# Values estimated by a neural network for possibly hypothetical materials (not calculations)

ML-r²SCAN+rVV10 run on tetragonal Na2RuI4BrCl in I4/mmm finished: predicted electronic band gap E_g with SOC included = 0.2 eV
ML-DFT-r2SCAN run on Na2UTiN4 in P2/m finished: highest phonon frequency ω_max = 749 cm^-1